{"compound": "trigonal Nb₆Cr₂SiB₂", "space_group": "P-3m1, No. 164", "method": "ML-r2SCAN meta-GGA", "intraband plasma frequency [eV]": 2.33}
{"compound": "BaSnBiPt5", "space_group": "Immm", "method": "ML-r2SCAN meta-GGA", "intraband plasma frequency [eV]": 3.45}
{"compound": "tetragonal CaSnSb", "space_group": "P4/nmm, No. 129", "method": "ML-r2SCAN+rVV10", "intraband plasma frequency [eV]": 4.22}
{"compound": "hexagonal Mg₂RhSi", "space_group": "P6₃/mmc, No. 194", "method": "ML-r2SCAN meta-GGA", "intraband plasma frequency [eV]": 5.24}
{"compound": "Ba8Ca4La4Dy2Ti3Au9", "space_group": "Pm", "method": "ML-r2SCAN meta-GGA", "intraband plasma frequency [eV]": 1.39}
{"compound": "monoclinic La₂Sc₃Ag₄", "space_group": "P2₁/c, No. 14", "method": "ML-r2SCAN meta-GGA", "intraband plasma frequency [eV]": 1.84}
{"compound": "rhombohedral Ca₆Ni₇Sn₄Rh₇", "space_group": "R3m, No. 160", "method": "ML-r2SCAN meta-GGA", "intraband plasma frequency [eV]": 2.31}
{"compound": "hexagonal TmCoSn", "space_group": "P-62m, No. 189", "method": "ML-r2SCAN meta-GGA", "intraband plasma frequency [eV]": 1.94}